NaLiMgCl6 in P-31c, #163 | ML-r2SCAN+rVV10 shifted to the HSE06 gap | index of refraction at 589 nm for light polarized perpendicular to the c-axis 1.81